Within ML-r²SCAN, Ca8MgSc2Ga4O18 in P-1, no. 2 (remark: without LO-TO splitting) is found to have a top zone-centre optical mode of 741 cm-1.
CrSb3(AsO4)6 in R3 was studied in ML-r²SCAN+U (remark: without LO-TO splitting), where its top zone-centre optical mode equals 1017 cm-1.
Within ML-r²SCAN, Sc2SeTe2 in Immm (remark: without LO-TO splitting) is found to have a top zone-centre optical mode of 252 cm-1.
PtScTaO6 in P42nm was studied in ML-r²SCAN (remark: without LO-TO splitting), where its top zone-centre optical mode equals 817 cm-1.
HfTi2Pd9 in R-3m, no. 166 was studied in ML-r²SCAN (remark: without LO-TO splitting), where its top zone-centre optical mode equals 236 cm-1.
Within ML-r²SCAN, In(TeO3)F in P63mc, no. 186 (remark: without LO-TO splitting) is found to have a top zone-centre optical mode of 799 cm-1.
TaNb2C3N9 in C2/m, no. 12 was studied in ML-r²SCAN+rVV10 (remark: without LO-TO splitting), where its top zone-centre optical mode equals 2104 cm-1.
CsHf2(PO4)3 in P222, no. 16 was studied in ML-r²SCANh (remark: without LO-TO splitting), where its top zone-centre optical mode equals 1239 cm-1.
V2WO8 in Cmcm, no. 63 was studied in ML-r²SCAN+rVV10 (remark: without LO-TO splitting), where its top zone-centre optical mode equals 1044 cm-1.
Ca3H3IBr2 in Amm2, no. 38 was studied in ML-r²SCAN+rVV10 (remark: without LO-TO splitting), where its top zone-centre optical mode equals 1142 cm-1.
Within ML-r²SCAN+rVV10, As2O5 in C2/c (remark: without LO-TO splitting) is found to have a top zone-centre optical mode of 951 cm-1.
Y7ScSi4Te16 in R-3m, no. 166 was studied in ML-r²SCAN+rVV10 (remark: without LO-TO splitting), where its top zone-centre optical mode equals 320 cm-1.
CsNa2PO4 in P21/c, no. 14 was studied in ML-r²SCAN (remark: without LO-TO splitting), where its top zone-centre optical mode equals 1069 cm-1.
Within ML-r²SCAN+rVV10, BaSiAs2 in I-42d (remark: without LO-TO splitting) is found to have a top zone-centre optical mode of 397 cm-1.
ScInSe2 in R-3m was studied in ML-r²SCAN (remark: without LO-TO splitting), where its top zone-centre optical mode equals 265 cm-1.
BaSr4Co2N4 in P4/ncc, no. 130 was studied in ML-r²SCAN (remark: without LO-TO splitting), where its top zone-centre optical mode equals 718 cm-1.